Estimates for ideal, clean interfaces

Q: What does ML-r2SCAN+rVV10 give for Ti5Te4(100) on top of Ti3AlC(110)?
A: The W_sep is 2 J/m².

Task: estimate the ML-r2SCAN+rVV10 result for TiGa3(001) on top of YNi2(100).
Answer: W_sep 3.1 J/m²

Q: What does ML-r2SCAN+rVV10 give for Pd(111) on RuO2(101) (rutile structure) (remark: this method has passed no lab check, and failed one on pairs that react)?
A: The W_sep is 2.1 J/m².

Task: estimate the ML-r2SCAN+rVV10 result for Pm-3n V3Sb(110) on Pm-3m NiAl(110).
Answer: W_sep 4.3 J/m²

Task: estimate the ML-r2SCAN+rVV10 result for Ir3Si4(100) on top of Co2MnGa(100).
Answer: W_sep 4.4 J/m²

Task: estimate the ML-r2SCAN+rVV10 result for fcc Co(100) on top of V2C(111).
Answer: W_sep 4.5 J/m²

Q: What does ML-r2SCAN+rVV10 give for Ni2B(110) on top of TiSe(10-10)?
A: The W_sep is 2.6 J/m².

Task: estimate the ML-r2SCAN+rVV10 result for Cmcm NbB(001) on R-3c Ni3C(10-14).
Answer: W_sep 4.9 J/m²

Task: estimate the ML-r2SCAN+rVV10 result for HfO2(100) (polar orthorhombic hafnia structure) covered by Ti(0001) (remark: this method failed a lab check: a work of adhesion's change between two substrates).
Answer: W_sep 3.1 J/m²

Task: estimate the ML-r2SCAN+rVV10 result for Cr2AlC(0001) on top of InTe(110).
Answer: W_sep 2.6 J/m²

Q: What does ML-r2SCAN+rVV10 give for ZnAl2O4(111) on top of ScAl3N4(010) [wurtzite (11-20)]?
A: The W_sep is 2.7 J/m².

Task: estimate the ML-r2SCAN+rVV10 result for Fm-3m Pd(110) on P4/nmm NdSF(001) (remark: this method failed a lab check: work of separation).
Answer: W_sep 1.9 J/m²

Q: What does ML-r2SCAN+rVV10 give for Pm-3m TbMg(111) on P4/mbm Nb3Si2(110)?
A: The W_sep is 3 J/m².

Task: estimate the ML-r2SCAN+rVV10 result for WSi2(001) on top of Ta2C(01-11).
Answer: W_sep 3.8 J/m²

Q: What does ML-r2SCAN+rVV10 give for HgIn(10-14) on top of Ta(100)?
A: The W_sep is 2.7 J/m².

Task: estimate the ML-r2SCAN+rVV10 result for Fd-3m ZrMo2(100) on R-3c InF3(10-14) (remark: this method failed a lab check: work of separation).
Answer: W_sep 3.3 J/m²